## NiFe$_{2}$(AsO$_{4}$)$_{2}$(OH)$_{2}$ (space group P$\bar{1}$), calculated at 300 K
ML-r²SCAN+U results
four-phonon share of heat-carrying phonon scattering in per cent: 10.7

## RbLaSe2 (space group R-3m), at 300 K
ML-r²SCAN+rVV10 results
four-phonon share of heat-carrying phonon scattering in per cent: 12.6

## Ba$_{6}$SrCuSn$_{8}$O$_{24}$ (space group Pmm2), calculated at 300 K
ML-r2SCAN results
four-phonon share of heat-carrying phonon scattering in per cent: 10.4

## CaTi4(SbO4)6 (space group R-3), at 300 K
ML-r2SCAN results
four-phonon share of heat-carrying phonon scattering in per cent: 7.6